Values estimated by a neural network for real and hypothetical materials (not first-principles results)

With ML-r²SCAN, we obtain for the dilute limit of Ru doping in alpha-Cr a dissolution energy from the elemental solute of 0.4 eV. Calculations on Cu3Te2S [Cmcm] with ML-r²SCAN yield a G-modulus of 18 GPa. With an ML model of a learned potential, we obtain for glassy As23S68Te9 a ρ of 3.0 g/cc. Calculations on a CdxMg1−xS (x = 0.4375)/In0.5625Ga0.4375As0.0625P0.9375 heterostructure (substrate: GaAs(001)) with ML-HSE06 + spin-orbit coupling (remark: this method failed a lab check) yield a CBM of In0.5625Ga0.4375As0.0625P0.9375 relative to Cd0.4375Mg0.5625S of 0.0 eV.